Approximate values: calculated results with some random noise added.

This section concerns H migration by the interstitial mechanism in Ge (Fd-3m, diamond-cubic, charge -1), whose migration barrier (in all three dimensions) in approximate r²SCAN is about 1.0 eV.
For As migration by the vacancy mechanism in SiC (P63mc, 4H, on Si's site, paired with a vacancy of Si, charge +1) (remark: The program warned of excitonic_instability at the lowest form or on the highest hop, so an electronic state may not be the lowest; At the highest saddle the closed shell isn't the lowest electronic state; If the spin changes on the way, to 2 unpaired electrons, the barrier in r2SCAN could be as low as 5.51 eV), the approximate r²SCAN migration barrier (at least along [1 2 0]) is about 6.20 eV.
Estimated migration barrier (along [0 0 1]) for interstitial arsenic diffusion in polar orthorhombic HfO₂ (net charge +5) (approximate r²SCAN): about 2.7 eV.
The predicted migration barrier (within the (1 1 0) plane) for interstitial fluorine diffusion in tetragonal SrTiO₃ (singly negative), using approximate r²SCAN, is about 0.72 eV.
The predicted migration barrier (within the (0 0 1) plane) for diffusion of the Ca_Al-Vac_Al complex in corundum Al₂O₃ (net charge -4) (remark: 2 of the search's elastic bands or relaxations gave no result, which could hide a lower path; The guest and the vacancy have formal charges of one sign, so they may repel, and be kept together only by the definition), using approximate r²SCAN, is 2.60 eV.
Approximate r²SCAN | interstitial tin diffusion in wurtzite GaN (doubly positive) | migration barrier (within the (0 0 1) plane) | about 1.28 eV
Our approximate r²SCAN estimate of the migration barrier (along [0 0 1]) for H migration by the interstitial mechanism in Ru (P63/mmc, hcp) is about 0.43 eV.
Approximate r²SCAN migration barrier (in all three dimensions) for diffusion of the Ta_Al-Vac_Al complex in fcc Al: 2.1 eV.
For interstitial aluminum diffusion in rhombohedral LiTaO₃ (triply positive), the approximate r²SCAN migration barrier (within the (0 0 1) plane) is about 2.72 eV.
